Surrogate-model predictions

We ran ML-predicted HSE06 on Zr on Hf's site next to interstitial Na in monoclinic HfO2 (space group P21/c) (remark: shallow levels aren't counted) and found that its (−/0) defect level above the top of the valence band is 5.45 eV.
When an arsenic substitutional on zirconium next to a nitrogen substitutional on oxygen (As_Zr–N_O) in monoclinic zirconium dioxide is calculated with estimated HSE06 (remark: shallow levels aren't counted), the (2+/4+) defect level above the top of the valence band is 1.72 eV.
When a silicon antisite on the oxygen site next to a vacant oxygen site (Si_O–Va_O) in alpha-quartz silica (space group P3221) is calculated with ML-estimated HSE06 (remark: shallow levels aren't counted), the (+/2+) defect level above the top of the valence band is 2.47 eV.
When a phosphorus substitutional on aluminum next to a sulfur substitutional on nitrogen (P_Al–S_N) in w-aluminum nitride is calculated with ML-HSE06 (remark: shallow levels aren't counted), the (+/3+) defect level above the top of the valence band is 2.82 eV.
When a tin substitutional on silicon next to a tantalum substitutional on carbon (Sn_Si–Ta_C) in 4H-silicon carbide is calculated with ML-estimated HSE06 (remark: shallow levels aren't counted), the (−/0) defect level above the top of the valence band is 2.92 eV.